Predictions of a model fitted to DFT for possibly hypothetical materials (not simulated directly).

Q: What does ML-r²SCAN+SOC give for Ba2Ag2AsN [Pbam]?
A: The conduction spin splitting is 0 meV.